| Crystal | Space group | Theory | Free-carrier plasma frequency [eV] |
|---|---|---|---|
| BeFe4Ni3Pt5 | P63/m | ML-r2SCAN | 3.89 |
| Pt<sub>7</sub>Zn<sub>4</sub>Ca<sub>3</sub> | C2/m | ML-r2SCAN | 3.61 |
| Pd<sub>9</sub>Hf<sub>2</sub>Ca | P4/mmm | ML-r2SCAN | 3.73 |
| Ag<sub>3</sub>In<sub>10</sub>Ti<sub>8</sub>Mg | I4/m | ML-r2SCAN | 1.98 |
| AlZrSc<sub>6</sub> | Cmmm | ML-r2SCAN | 1.88 |
| Y3Pt2 | P4/nmm | ML-r2SCAN | 2.46 |
| AlAg<sub>2</sub>SrSi | I4mm | ML-r2SCAN | 5.43 |
| Ca2IrPt2Rh | Imm2 | ML-r2SCAN | 4.20 |
| Pd<sub>2</sub>YSb | P6<sub>3</sub>/mmc | ML-r2SCAN | 4.16 |
| Gd2Al9Co2Ni8 | P3m1 | ML-r2SCAN | 3.22 |
| Sr<sub>2</sub>Ca<sub>6</sub>TiSi<sub>6</sub>Ru<sub>3</sub> | P-4m2 | ML-r2SCAN | 2.13 |
| Ga<sub>3</sub>Cu<sub>8</sub>Sc | P3m1 | ML-r2SCAN | 3.86 |
| Au<sub>15</sub>Cu<sub>2</sub>Zn<sub>10</sub>O<sub>2</sub> | Amm2 | ML-r2SCAN | 5.07 |
| ThZn3 | P63/mmc | ML-r2SCAN | 3.71 |
| Nb2In3ZnSi4 | P-4m2 | ML-r2SCAN | 3.22 |
| IrNi<sub>4</sub>Sc<sub>3</sub> | R-3m | ML-r2SCAN | 3.31 |
| Ni<sub>5</sub>CaSi<sub>2</sub> | I4/mmm | ML-r2SCAN | 3.58 |
| Cu<sub>24</sub>Zr<sub>14</sub>Mg<sub>7</sub>Ge<sub>7</sub>Te<sub>22</sub> | C2/m | ML-r²SCAN+rVV10 | 1.72 |
| Rh<sub>4</sub>HfIn<sub>3</sub> | I4/mmm | ML-r2SCAN | 4.22 |
| Ti<sub>28</sub>ScSi<sub>3</sub>Ge<sub>2</sub> | P4<sub>2</sub>/mnm | ML-r2SCAN | 1.57 |
| ordered ZrIn<sub>0.75</sub>Al<sub>0.25</sub> | P4/mmm | ML-r2SCAN | 4.52 |
| Zr3Nb5V21ZnMo12 | P1 | ML-r2SCAN | 2.89 |
| Sn<sub>2</sub>Al<sub>9</sub>Ti<sub>10</sub>Tb<sub>3</sub> | P-3m1 | ML-r2SCAN | 1.60 |
| ZnFeZrV | F-43m | ML-r2SCAN | 3.46 |